Learned estimates of DFT results for known or invented materials (not first-principles results).

Q: What does ML-DFT-r2SCAN give for Sc6CSb2 (space group Fm-3m)?
A: The lowest plasmon is 16 eV.